# Predictions of a model fitted to DFT for real and hypothetical materials

With ML-DFT (r2SCAN), we obtain for tetragonal V₃Co₃Ir₃Ru₂Rh [No. 99] a plasmonic quality −ε1/ε2 at 633 nm of 0.13.
With ML-DFT (r2SCAN), we obtain for tetragonal CaCoSn [No. 129] a plasmonic quality −ε1/ε2 at 633 nm of 0.10.
Calculations on tetragonal SrMg₂InSn [No. 107] with ML-DFT (r2SCAN) yield a plasmonic quality −ε1/ε2 at 633 nm of 0.09.
With ML-DFT (r2SCAN), we obtain for trigonal Y₃RbAu₂ [No. 164] a plasmonic quality −ε1/ε2 at 633 nm of 0.27.
With ML-DFT (r2SCAN), we obtain for SrLa4Zn5 [P4/mmm] a plasmonic quality −ε1/ε2 at 633 nm of 0.32.
Calculations on hexagonal Nd₁₆HfMg₃Ru₄ [No. 194] with ML-DFT (r2SCAN) yield a plasmonic quality −ε1/ε2 at 633 nm of 0.19.
Calculations on cubic ScVMn₂ [No. 225] with ML-DFT (r2SCAN) yield a plasmonic quality −ε1/ε2 at 633 nm of 0.07.
With ML-DFT (r2SCAN), we obtain for tetragonal Sr₇TlCd₃Sn₃Pt₉ [No. 99] a plasmonic quality −ε1/ε2 at 633 nm of 0.36.
Calculations on orthorhombic Ca₄La₄ZrPd₇ [No. 25] with ML-DFT (r2SCAN) yield a plasmonic quality −ε1/ε2 at 633 nm of 0.28.
With ML-DFT (r2SCAN), we obtain for CaPd5Zr2 [Immm] a plasmonic quality −ε1/ε2 at 633 nm of 0.01.
With ML-DFT (r2SCAN), we obtain for tetragonal Sr₂GaSi [No. 123] a plasmonic quality −ε1/ε2 at 633 nm of 0.10.
With ML-DFT (r2SCAN), we obtain for monoclinic Sr₃Cu₂Si₂ [No. 12] a plasmonic quality −ε1/ε2 at 633 nm of 0.07.
Calculations on Y2CuPd3Zn4 [P-4m2] with ML-DFT (r2SCAN) yield a plasmonic quality −ε1/ε2 at 633 nm of 1.42.
With ML-DFT (r2SCAN), we obtain for rhombohedral Pd₈Pt₂In [No. 160] a plasmonic quality −ε1/ε2 at 633 nm of 0.77.
Calculations on orthorhombic Ca₅Mg [No. 65] with ML-DFT (r2SCAN) yield a plasmonic quality −ε1/ε2 at 633 nm of 2.13.
Calculations on trigonal Ac₂Rh₃PtIn₂ [No. 156] with ML-DFT (r2SCAN) yield a plasmonic quality −ε1/ε2 at 633 nm of 0.20.